Estimates, from a fitted model

Columns: ML-estimated rigidity modulus [GPa]; ML-estimated highest optical mode frequency [THz]; ML-estimated volume per atom [Å³]; ML-estimated Debye temperature [K]
Co4PbAl3 [Pmmm] | 76, 11.4, 13.07, 412
praseodymium cobalt carbide (PrCoC2) | 76, 31.2, 13.25, 449
Ti2AlC0.08N0.92 | 118, 18.2, 12.99, 737
Co3Al2 intermetallic | 87, 11.7, 11.83, 528
aluminum indium phosphide (Al0.03In0.97P) | 33.8, 10.6, 25.2, 305
hexagonal Hf3GeC2 [P63/mmc] | 126, 18.8, 14.49, 445
monoclinic Li2O3Se [P21/c] | 24.6, 25.5, 11.87, 389
ytterbium zirconium oxide (Yb2Zr2O7) | 92, 22.4, 12.62, 506